Surrogate-model predictions for materials that may not exist (not simulated directly).

| Compound | Method | WF [eV] |
|---|---|---|
| (110) half-Heusler ZrNiBi surface | ML-r²SCAN | 4.1 |